Properties predicted by machine learning for known or invented materials (not simulated directly).

Calculations on TaGa8Cu (P-4c2, #116) with ML-r2SCAN yield a shear elastic modulus of 43.6 GPa.
With ML-HSE06, we obtain for a (20-1)-oriented NiCr2Se4 surface (C2/m, #12) (from the bulk band edges) an ionization potential of 5.70 eV.